Output of a DFT surrogate for materials that may not exist (not calculations):

Bi<sub>8</sub>PTe<sub>4</sub>Se<sub>3</sub> [R-3m] was studied in ML-r2SCAN+rVV10, where its bulk elastic modulus equals 45.4 GPa.

Within ML-r2SCAN+rVV10, perovskite UBaS<sub>3</sub> is found to have a bulk elastic modulus of 60 GPa.

Within ML-r2SCAN, Ir<sub>6</sub>NiZrHf<sub>3</sub> [I4/mcm] is found to have a bulk elastic modulus of 244 GPa.

MgAg3Zn6 [R-3m] was studied in ML-r2SCAN, where its bulk elastic modulus equals 91 GPa.